Estimated by a model fitted to DFT

formula, theory, interfacial work of separation [J/m2]
film of VN(100) on LaRh(001), ML-r²SCAN+rVV10, 2
film of AlP(110) on monoclinic Al2O3(100), ML-r²SCAN+rVV10, 0.6